Rough figures, taken from calculations and perturbed at random.

Next is a NaCl-type potassium iodide (100)/tetragonal tin monoxide (001) stack, where approximate r²SCAN+rVV10 with HSE06 band edges puts the conduction offset (film less substrate) at 3.33 eV.
Note that the approximate HSE06 + SOC segregation energy from the bulk for substitutional Se on Si site 5, coordinated by 6 Ti and 2 Si, on the film side of the interface between Si and amorphous Ti₀.₅₀Si₀.₅₀ (wide sample 4) is -2.28 eV.
Within approximate DFT (r2SCAN), the top of the highest hop in which the guest moves for Si migration by the vacancy mechanism in GaP (F-43m, zinc-blende, on Ga's site, paired with a vacancy of Ga, charge -2) comes to 3.22 eV.
According to approximate r²SCAN+rVV10, the unrelaxed work of separation for the tungsten(110)/1L germanium monosulfide contact (remark: the sheet didn't stay whole) equals 2.86 J/m².
For the lowest energy found relative to the nearest pair (charge -4, 4.47 Å apart) of the complex formed by substitutional C on the O site and substitutional Mg on the Zr site (C_O–Mg_Zr) in monoclinic ZrO₂, approximate DFT (r2SCAN) yields -0.87 eV.
For Ag interstitial migration in rutile SnO₂ (q = +1), we find the approximate hybrid DFT (HSE06) migration barrier (along [0 0 1]) to be 0.12 eV.
With the approximate DFT (r2SCAN) functional, the transition level above valence band (-1/-2) for N on O's site next to a vacancy of O in Si2N2O (Cmc21) works out to 5.8 eV.
In the approximate hybrid DFT (HSE06) description of Al interstitial migration in rutile GeO₂ (q = +3), the migration barrier (along [0 0 1]) is 0.50 eV.
Applied to a vertical lanthanum oxybromide/platinum diselenide heterostructure of monolayers, approximate r²SCAN+rVV10 with HSE06 band edges gives the electron barrier from the lower sheet into the upper as 1.80 eV.
Method: approximate r²SCAN+rVV10; property: work of separation; structure: a film of tetragonal tellurium dioxide (100) on monoclinic scandium tantalate (010); value: about 0.04 J/m².
